Machine-learning estimates, not calculations

## P213 CoSi(100) on Cmcm NiB(010)
surrogate r2SCAN+rVV10 results
work of separation: 2.92 J/m²

## Pd(111) (Fm-3m) deposited on Ta$_{2}$N(0001) (P-31m)
surrogate r2SCAN+rVV10 results
work of separation: 5.61 J/m²

## Li$_{2}$O(111) (Fm-3m) deposited on AlN(11-20) (P6$_{3}$mc)
surrogate r2SCAN+rVV10 results
work of separation: 1.37 J/m²

## CuTe(001) (Pmmn) deposited on SrCO$_{3}$(101) (Pnma)
surrogate r2SCAN+rVV10 results
remark: this method failed a lab check: work of separation
work of separation: 0.22 J/m²